Calculated results with some random noise added

Formula; Space group; System; Method; Transition level above valence band (+1/0) [eV]
α-Al2O3; R-3c; Ca on Al's site next to Y on Al's site; approximate HSE06; 0.53